Machine-learning estimates, not calculations

According to estimated r2SCAN, the calcium–vacancy pair moving on the boron sublattice in BAs (boron monoarsenide) (F$\bar{4}$3m) (zinc-blende, +2 charge state) has a migration barrier of 3.55 eV.
According to surrogate HSE06, I migration by the vacancy mechanism in GaP (F-43m) (zinc-blende, on P's site, paired with a vacancy of P, charge -1) has a migration barrier of 3.18 eV.
According to ML-estimated HSE06, carbon interstitial migration in ZrO$_2$ (zirconium(IV) oxide) (P2$_1$/c) (monoclinic, +2 charge state) has a migration barrier of 1.42 eV.
At the surrogate HSE06 level, the hafnium–vacancy pair moving on the zinc sublattice in ZnTe (zinc telluride) (-2 charge state) shows a migration barrier of 1.61 eV.
At the ML-predicted r2SCAN level, In migration by the vacancy mechanism in Si (Fd-3m) (diamond-cubic, on Si's site, paired with a vacancy of Si, charge +1) shows a migration barrier of 1.72 eV.
According to ML-r2SCAN, the chlorine–vacancy pair moving on the oxygen sublattice in Y$_2$O$_3$ (yttrium sesquioxide) (Ia$\bar{3}$) (bixbyite, -1 charge state) has a migration barrier of 2.9 eV.
According to estimated r2SCAN, sulfur interstitial migration in ZnSe (zinc monoselenide) (-2 charge state) has a migration barrier of 1.28 eV.
According to ML-predicted HSE06, silver interstitial migration in Al$_2$O$_3$ (aluminum(III) oxide) (R$\bar{3}$c) (corundum, neutral) has a migration barrier of 1.27 eV.
At the surrogate r2SCAN level, niobium interstitial migration in InGaZnO$_4$ (indium gallium zinc oxide) (P2/m) (ordered crystalline, +3 charge state) shows a migration barrier of 1.17 eV.
At the estimated r2SCAN level, the tellurium–vacancy pair moving on the oxygen sublattice in MgO (magnesium monoxide) (neutral) shows a migration barrier of 4.77 eV.
According to surrogate r2SCAN, arsenic interstitial migration in LaAlO$_3$ (lanthanum aluminium oxide) (R$\bar{3}$c) (rhombohedral, +5 charge state) has a migration barrier of 2.75 eV.
At the estimated r2SCAN level, gold interstitial migration in LiTaO$_3$ (lithium metatantalate) (R3c) (rhombohedral, +2 charge state) shows a migration barrier of 1.55 eV.
At the surrogate HSE06 level, the tellurium–vacancy pair moving on the carbon sublattice in C (carbon) (Fd$\bar{3}$m) (diamond-cubic, -2 charge state) shows a migration barrier of 9.99 eV.
At the ML-predicted r2SCAN level, the cadmium–vacancy pair moving on the yttrium sublattice in YOF (yttrium oxide fluoride) (R$\bar{3}$m) (rhombohedral, -3 charge state) shows a migration barrier of 2.96 eV.
According to surrogate r2SCAN, the strontium–vacancy pair moving on the germanium sublattice in Ge (germanium) (-4 charge state) has a migration barrier of 2.25 eV.
According to surrogate r2SCAN, Sn migration by the vacancy mechanism in Nb (Im-3m) (bcc, on Nb's site, paired with a vacancy of Nb) has a migration barrier of 1.07 eV.
According to ML-HSE06, the chlorine–vacancy pair moving on the carbon sublattice in SiC (carborundum) (P6$_3$mc) (4H, +1 charge state) has a migration barrier of 4.16 eV.
According to ML-estimated r2SCAN, vanadium interstitial migration in ZrSiO$_4$ (zirconium(IV) silicate) (I4$_1$/amd) (zircon-type, +5 charge state) has a migration barrier of 1.07 eV.
According to ML-predicted r2SCAN, the sulfur–vacancy pair moving on the fluorine sublattice in CaF$_2$ (calcium difluoride) (Fm$\bar{3}$m) (fluorite-type, +2 charge state) has a migration barrier of 1.71 eV.
According to surrogate r2SCAN, Al migration by the vacancy mechanism in ZnS (F-43m) (zinc-blende, on Zn's site, paired with a vacancy of Zn, charge -1) has a migration barrier of 1.62 eV.
According to surrogate r2SCAN, the bromine–vacancy pair moving on the tellurium sublattice in CdTe (cadmium(II) telluride) (-1 charge state) has a migration barrier of 1.78 eV.
According to ML-estimated r2SCAN, Cd migration by the interstitial mechanism in BN (P63/mmc) (hexagonal, charge +1) has a migration barrier of 0.2 eV.
According to ML-estimated r2SCAN, iron interstitial migration in Sc$_2$O$_3$ (scandium sesquioxide) (Ia$\bar{3}$) (bixbyite, +2 charge state) has a migration barrier of 1.28 eV.
According to ML-predicted r2SCAN, hafnium interstitial migration in SnO$_2$ (tin(IV) oxide) (P4$_2$/mnm) (rutile, +2 charge state) has a migration barrier of 1.78 eV.